compound, space group, theory, result
hexagonal Sc3IrAl3Sn2, P-62m, ML-r²SCAN, solar absorptance α_s (opaque) 51 %
MnIn3CoTe8S, R-3, ML-r²SCAN, energy of cohesion 2.9 eV per atom